Compound; Space group; Theory; Energy separation between the two highest valence bands [eV]
Ba1 Ge1 Mo1 O4; P21/c; ML-r²SCAN; 0.036
CdC4S2H4Cl2; C2/m; ML-r2SCAN+rVV10; 0.127
C16H28N2CoO10S4; P-1; ML-r2SCAN+rVV10; 0.102
B14 H8 Np1 O6; C2/m; ML-r2SCAN+rVV10; 0.024
Ag1 C6 I12 N4 Zr7; P-1; ML-r2SCAN+rVV10; 0.126
C22H16S; P-1; ML-r2SCAN+rVV10; 0.207
Cd1 F2 H3 N1; Cm; ML-r²SCAN; 0.491
K3SbSi2O8; P-1; ML-r²SCAN; 0.016
Ba2 Bi1 Nb1 O6; Pn-3; ML-r²SCAN; 0.840
Gd3 H8 Lu4 O8 Sc1; P-4m2; ML-r²SCAN; 0.204
CuAl2Se3I; Cm; ML-r2SCAN+rVV10; 0.319
Y2Si4GeN6; P21/c; ML-r²SCAN; 0.007
C10H16FNO4; P21/m; ML-r2SCAN+rVV10; 0.002
Ge1 Ni4 O8 Ti1; F-43m; ML-r²SCAN; 0.004
O6 Pd1 Pt1 Y2; C2/m; ML-r²SCAN; 0.386
C24H24O2S6; P-1; ML-r2SCAN+rVV10; 0.353
Gd1 Hf6 O16 Pa1; P1; ML-r²SCAN; 0.118
F1 Li2 O3 Sb1; Pnma; ML-r²SCAN; 0.003
Br5 I1 K6; C2/m; ML-r2SCAN+rVV10; 0.002
Ca7 N6 Si1; Pbcn; ML-r²SCAN; 0.000
KGa(BH4)4; Fddd; ML-r²SCAN; 0.001
As5 Br1 Sr8; I-4; ML-r2SCAN+rVV10; 0.001
Mg4Ti3Si4SnO20; C2/c; ML-r²SCAN; 0.002
LiGeP2S6; P-31c; ML-r2SCAN+rVV10; 0.211